Estimated by a model fitted to DFT

| formula | theory | work of separation [J/m²] |
|---|---|---|
| CsCl-type NdCd (111) on top of rhombohedral PdCoO2 (0001) | ML-predicted r²SCAN+rVV10 | 4.4 |
| rhombohedral RbYS2 (10-14) on top of orthorhombic NaAlF4 (010) | ML-predicted r²SCAN+rVV10 | 0.3 |